Machine-learning estimates, not calculations

ML-HSE06 predicts that a lithium interstitial paired with a nitrogen interstitial in monoclinic HfO2 has a binding energy (positive if they attract) (Li_i(+1) + N_i(-3) → Li_i–N_i(-2)) of 1.29 eV.
estimated HSE06 predicts that the nearest-neighbour configuration of the Cr interstitial and the Cu-on-Si substitution in α-quartz SiO2 has a pair binding energy (Cu_Si(-2) + Cr_i(0) → Cu_Si–Cr_i(-2)) of 3.66 eV.
estimated HSE06 predicts that Sn on the Mo sublattice and the Si_S substitutional defect side by side in 2H-MoS2 (space group P63/mmc) has a complex binding energy with E_F at the valence band's top of 0.78 eV.
surrogate HSE06 predicts that substitutional B on the Ga sublattice next to Nb substituting for Ga in zinc-blende GaAs (space group F-43m) has a fixed-charge binding energy (q = 0) of 0.07 eV.
ML-HSE06 predicts that interstitial copper next to a Si_i interstitial in diamond cubic Si (space group Fd-3m) has a complex binding energy, Cu_i(+1) + Si_i(+1) → Cu_i–Si_i(+2) of 0.35 eV.
ML-HSE06 predicts that a Sr_Y substitution paired with a nickel interstitial in cubic Y2O3 (space group Ia-3) has a neutral binding energy of 3.1 eV.
ML-predicted HSE06 gives substitutional Ti on the Si sublattice next to Zn replacing a C atom in 4H-SiC an energy released by the reaction Ti_Si(0) + Zn_C(-1) → Ti_Si–Zn_C(-1) of 0.82 eV.
ML-estimated HSE06 gives a vacancy on the Al sublattice in the first coordination shell of the Ag_Al substitutional defect in wurtzite AlN (space group P63mc) a binding energy of the pair in charge state -4 of -1.14 eV.
ML-predicted HSE06 gives Te at an O site next to a missing N atom in sinoite (Si2N2O) an energy released by the reaction Te_O(0) + v_N(+1) → Te_O–v_N(+1) of 1.44 eV.
ML-HSE06 predicts that a complex of a selenium atom occupying an oxygen site and a tantalum atom occupying a zirconium site in monoclinic ZrO2 has a binding energy of the complex formed via Se_O(0) + Ta_Zr(0) → Se_O–Ta_Zr(0) of 0.3 eV.
ML-HSE06 gives a vacant N site paired with the Sn_Si substitutional defect at nearest-neighbour distance in beta-Si3N4 (space group P63/m) a neutral-state association energy of 1.97 eV.
ML-HSE06 gives the nearest-neighbour configuration of Sb on the Ga sublattice and a single H interstitial in wurtzite GaN (space group P63mc) a fixed-charge binding energy for Sb_Ga(+2) + H_i(+1) → Sb_Ga–H_i(+3) of -0.93 eV.
ML-estimated HSE06 gives a nearest-neighbor pair of a B vacancy and Mg at a B site in bulk hexagonal BN a Fermi-level-dependent binding energy at mid-gap of 2.3 eV.
surrogate HSE06 gives the nearest-neighbour pair of Sc substituting for Ti and one B atom in place of a host Ti atom in tetragonal SrTiO3 a fixed-charge binding energy for B_Ti(+1) + Sc_Ti(-1) → B_Ti–Sc_Ti(0) of 0.28 eV.
ML-estimated HSE06 predicts that Mo substituting for Ga and an extra Be atom between lattice sites side by side in β-Ga2O3 (space group C2/m) has a complex binding energy, Mo_Ga(0) + Be_i(+2) → Mo_Ga–Be_i(+2) of 0.11 eV.
ML-HSE06 gives Be on Al's site next to Sr on Al's site in alpha-Al2O3 a binding energy (positive if they attract) (Fermi level at the conduction band's bottom) of -0.09 eV.
ML-HSE06 gives B on C's site next to a vacancy of C in cubic diamond (C) a binding energy (positive if they attract) (between neutral defects) of 3.88 eV.
estimated HSE06 gives the Ca_Mg-V_O pair in rock-salt MgO a fixed-charge binding energy for Ca_Mg(0) + v_O(+2) → Ca_Mg–v_O(+2) of 0.12 eV.
estimated HSE06 predicts that substitutional I on the O sublattice next to a vacancy on the In site in InGaZnO4 (space group P2/m) (an ordered alloy) has an association energy for I_O(+1) + v_In(-1) → I_O–v_In(0) of 3.78 eV.
surrogate HSE06 gives interstitial Co next to interstitial Fe in 2H-WS2 (space group P63/mmc) a binding energy (positive if they attract) (Fermi level at the valence band's top) of -0.65 eV.
estimated HSE06 predicts that the O_Sn substitutional defect next to the W_Sn substitutional defect in rutile SnO2 has a reaction energy gain for O_Sn(-2) + W_Sn(+1) → O_Sn–W_Sn(-1) of 2.02 eV.
estimated HSE06 gives nitrogen replacing an oxygen atom beside chlorine replacing an oxygen atom in anatase TiO2 (space group I41/amd) an energy lowering upon pairing, Cl_O(+1) + N_O(-1) → Cl_O–N_O(0) of 0.13 eV.
surrogate HSE06 gives a nearest-neighbor pair of the O vacancy and Sb substituting for Zr in HfZrO4 (space group Pc) (an ordered alloy) a binding energy with the Fermi level at the conduction band's bottom of 0.79 eV.
ML-predicted HSE06 predicts that the Cl interstitial as a nearest neighbour of the Be_Ga substitutional defect in CuAu-I ordered InGaAs2 (space group P-4m2) (an ordered alloy) has a binding energy (positive if they attract) (between neutral defects) of 1.29 eV.
estimated HSE06 gives a N_i interstitial beside titanium on the lanthanum site in rhombohedral LaAlO3 a charge-conserving binding energy for Ti_La(+1) + N_i(-1) → Ti_La–N_i(0) of 1.4 eV.
surrogate HSE06 gives the nearest-neighbour pair of As at a site normally held by In and As at a site normally held by In in zinc-blende InP an energy gain upon As_In(+1) + As_In(+1) → As_In–As_In(+2) of 0.34 eV.
ML-HSE06 predicts that Mo at a site normally held by In immediately neighbouring Mn substituting for In in bixbyite In2O3 (space group Ia-3) has a binding energy (positive if they attract) (Mn_In(0) + Mo_In(+1) → Mn_In–Mo_In(+1)) of 0.15 eV.
ML-estimated HSE06 predicts that the P_Ge substitutional defect paired with one N atom in place of a host Si atom at nearest-neighbour distance in SiGe, ordered as zinc blende (the real alloy is random) has a binding energy for all-neutral constituents of 1.53 eV.
ML-predicted HSE06 gives B in place of one Sc atom paired with a Sc vacancy in bixbyite Sc2O3 a binding energy (attraction positive) for B_Sc(0) + v_Sc(-3) → B_Sc–v_Sc(-3) of 0.71 eV.